Machine-learning estimates, not calculations

ML-estimated r2SCAN+rVV10 gives Ni(001)/TiO2(001) (brookite structure) (remark: this method failed a lab check: a work of adhesion's change between two substrates) a work of separation of 1.84 J m⁻².

ML-estimated r2SCAN+rVV10 predicts that BaHCl(001) on top of YNiSb(110) has a work of separation of 0.56 J m⁻².